{"formula": "Mo4Tl2O13", "sg": "P31c", "xc": "ML-r2SCAN+U", "electron effective mass m* [m_0]": 3.5}
{"formula": "BaTeO3", "sg": "Pnma", "xc": "ML-r2SCAN", "electron effective mass m* [m_0]": 1.81}